Machine-learning estimates, not calculations

We ran estimated r2SCAN+rVV10 on R-3m NaTlO2(10-14) on Fm-3m K2SnCl6(110) and found that its ideal work of separation is 0.23 J m⁻².
We ran estimated r2SCAN+rVV10 on a P4/mbm Ta3B2(111)/Fm-3m LaH2(111) stack and found that its ideal work of separation is 2.37 J m⁻².
We ran estimated r2SCAN+rVV10 on Fm-3m AcH2(111) on Pm-3m Ti3AlC(110) and found that its ideal work of separation is 2.02 J m⁻².
We ran estimated r2SCAN+rVV10 on an Ibam Na3AgO2(110)/Fm-3m SrF2(110) stack and found that its ideal work of separation is 1.01 J m⁻².
We ran estimated r2SCAN+rVV10 on a C2/m Ti8Se3(001)/F-43m AlP(110) stack (remark: this method failed a lab check: work of separation) and found that its ideal work of separation is 1.97 J m⁻².
When a P6/mmm LaCu2(10-11)/P4/nmm LaOCl(001) stack is calculated with estimated r2SCAN+rVV10 (remark: this method failed a lab check: work of separation), the ideal work of separation is 0.5 J m⁻².
We ran estimated r2SCAN+rVV10 on a Pm-3m ThRh3(100)/R-3m NaHF2(01-12) stack (remark: this method failed a lab check: work of separation) and found that its ideal work of separation is 0.44 J m⁻².
We ran estimated r2SCAN+rVV10 on P-6m2 MoP(10-10) on Pm-3m ThRh3(100) and found that its ideal work of separation is 4.68 J m⁻².
When a Pnnm RuSb2(010)/F-43m BP(110) stack is calculated with estimated r2SCAN+rVV10, the ideal work of separation is 1.44 J m⁻².
When a Fm-3m TiC(100)/Pm-3m RuAl(111) stack is calculated with estimated r2SCAN+rVV10, the ideal work of separation is 3.25 J m⁻².
When P63/mcm Zr5Al3C(10-10) on Pnma NdScO3(100) is calculated with estimated r2SCAN+rVV10 (remark: this method failed a lab check: work of separation), the ideal work of separation is 2.08 J m⁻².
When an Im-3m V(110)/Ia-3d Y3Al5O12(110) stack is calculated with estimated r2SCAN+rVV10 (remark: this method failed a lab check: work of separation), the ideal work of separation is 2.37 J m⁻².
We ran estimated r2SCAN+rVV10 on a Cmce Ga(001)/Pm-3m NbIr3(100) stack and found that its ideal work of separation is 4.57 J m⁻².
When an Im-3m W(111)/I4/mcm Ta2Si(101) stack is calculated with estimated r2SCAN+rVV10, the ideal work of separation is 5.14 J m⁻².
When an I4/m Ga2Te5(100)/I4/mmm Ca4As2O(101) stack is calculated with estimated r2SCAN+rVV10, the ideal work of separation is 0.7 J m⁻².
When a Fm-3m La(111)/P6_3/mmc Ta2AlC(0001) stack is calculated with estimated r2SCAN+rVV10, the ideal work of separation is 3.38 J m⁻².
We ran estimated r2SCAN+rVV10 on a P-3m1 SrMg2N2(10-11)/Fm-3m YN(100) stack and found that its ideal work of separation is 1.34 J m⁻².
When a P6/mmm MgB2(10-10)/P6/mmm ThIr5(11-21) stack is calculated with estimated r2SCAN+rVV10, the ideal work of separation is 5.03 J m⁻².
We ran estimated r2SCAN+rVV10 on an I4_1/amd TiO2(112)/Fd-3m MgSc2S4(100) stack and found that its ideal work of separation is 1.17 J m⁻².
We ran estimated r2SCAN+rVV10 on a Fm-3m K2Te(111)/P-3m1 MgAl2C2(0001) stack and found that its ideal work of separation is 0.32 J m⁻².
When I4/mmm In(110) on P21/c Pt5Se4(001) is calculated with estimated r2SCAN+rVV10, the ideal work of separation is 1.4 J m⁻².
When Imma Zn2SnO4(100) [spinel (110)] on I-42d CuInTe2(110) is calculated with estimated r2SCAN+rVV10, the ideal work of separation is 1.05 J m⁻².
When a P6_3mc CuI(10-10)/Cmc2_1 Ag2GeS3(100) stack is calculated with estimated r2SCAN+rVV10, the ideal work of separation is 0.32 J m⁻².
We ran estimated r2SCAN+rVV10 on a Cmcm CaAg(001)/P6_3/mmc Nb2AlC(0001) stack and found that its ideal work of separation is 2.47 J m⁻².